Machine-learning estimates, not calculations

hexagonal MoP(0001) deposited on orthorhombic CaZrO3(010)
functional: estimated r²SCAN+rVV10
remark: this method failed a lab check: work of separation
work of separation: 2.3 J/m²